Surrogate-model predictions

P63/mmc NiAs(10-10) on Pm-3m CoAl(100) by estimated r2SCAN+rVV10 → work of separation 3.7 J/m²
tetragonal Zr2Ni(110) grown on cubic Laves phase YNi2(111) by estimated r2SCAN+rVV10 → work of separation 4.3 J/m²
cubic SrTe(100) grown on orthorhombic Sr2Sn(100) by estimated r2SCAN+rVV10 → work of separation 0.5 J/m²
CsCl-type TbZn(110) grown on TaN(11-20) [P-6m2] by estimated r2SCAN+rVV10 → work of separation 3.4 J/m²
α-Ta(110) grown on TiSi2(001) [Fddd] by estimated r2SCAN+rVV10 → work of separation 4.8 J/m²
Fm-3m HfB12(110) on R3c Ag3AsSe3(11-20) by estimated r2SCAN+rVV10 (remark: this method failed a lab check: work of separation) → work of separation 2 J/m²
Pa-3 PdAs2(111) on F-43m ZnTe(111)B by estimated r2SCAN+rVV10 (remark: this method failed a lab check: work of separation) → work of separation 1.2 J/m²
P21/m ZrTe3(10-1) on I-42d ZnSnP2(110) by estimated r2SCAN+rVV10 (remark: this method failed a lab check: work of separation) → work of separation 0.7 J/m²
Fd-3m ZnAl2S4(110) on R-3c AlF3(11-20) by estimated r2SCAN+rVV10 → work of separation 0.9 J/m²
hexagonal YCu5(10-10) grown on α-B6O(01-12) by estimated r2SCAN+rVV10 (remark: this method failed a lab check: work of separation) → work of separation 3.6 J/m²
cubic ErNiSb(110) grown on C-type Tm2O3(110) by estimated r2SCAN+rVV10 → work of separation 1.7 J/m²
marcasite-type NiSb2(010) grown on chalcopyrite-type CuPN2(110) by estimated r2SCAN+rVV10 (remark: this method failed a lab check: work of separation) → work of separation 1.1 J/m²